According to ML-HSE06, MgSr8GeF20 in C2/m has a formation energy of -3.77 eV per atom. At the ML-r2SCAN+U+rVV10 level, Rb₃La₂CeNi₁₅O₃₀ in C2/m shows a mean electron effective mass of 3.5 electron masses. At the ML-r2SCAN+rVV10 level, the ML GaSe/TiS₂ interface shows a unrelaxed work of separation of 0.25 J/m². At the ML-r2SCAN+rVV10 with HSE06 band edges level, the point defect Sn_Bi in Bi₂OS₂ in P4/nmm (remark: further charges may be stable) shows a transition level above valence band (0/-1) of 0.62 eV. According to ML-r²SCAN, a ZrSi₂ contact on ZnO(000-1) has an interface energy of -2.94 J/m². At the ML-r²SCAN level, Au5Sn on ZnO(0001) shows an interface energy of 0.51 J/m². According to ML-r²SCAN, the (1 0 2) facet of TaAlW intermetallic in I4mm has a surface energy of 2.70 J/m². At the ML-HSE06 + SOC level, the interface of Cd₀.₆₂₅Zn₀.₃₇₅Se with CdS, pseudomorphic on AlAs(001) (remark: this method failed a lab check) shows a hole barrier from the first layer into the second of 0.67 eV. According to ML-r²SCAN, amorphous Fe54Co32B7Si7 (remark: a learned potential made the glass) has a density of 7.68 g/cm³. At the ML-HSE06 level, CePuO2(CN2) in Cm shows an estimated band gap of 2.59 eV. At the ML-r2SCAN+rVV10 level, melt-quenched amorphous Sr₄₅Te₄₈Se₇ (remark: a learned potential made the glass) shows a Young's modulus of 31.9 GPa. At the ML-r2SCAN+rVV10 level, Cu₃TaS₄ (copper tantalum sulfide) in P-43m shows an estimated band gap of 2.07 eV.